# Values estimated by a neural network for possibly hypothetical materials (not simulated directly)

ML-r2SCAN gives amorphous Te87B13 oxide (remark: a learned potential made the glass) a static dielectric constant ε0 of 21.6.
ML-r2SCAN+rVV10 with HSE06 band edges predicts that a film of monoclinic Gd3BiO3 (100) on tetragonal MgSiAs2 (101) (remark: 4f levels left out) has a VBM of Gd3BiO3 relative to MgSiAs2 of 1.54 eV.
an ML model of a dielectric-dependent hybrid + SOC predicts that the Ca0.5Pb0.5Zr0.5Sn0.5O3/K0.5Na0.5TaO3 interface on SrTiO3(001) (remark: this method failed a lab check) has a CBM of K0.5Na0.5TaO3 relative to Ca0.5Pb0.5Zr0.5Sn0.5O3 of -1.55 eV.
ML-HSE06 + SOC gives In0.0625Ga0.9375N/In0.0625Al0.9375N on GaN(0001) (remark: this method failed a lab check) a CBM of In0.0625Al0.9375N relative to In0.0625Ga0.9375N of 1.17 eV.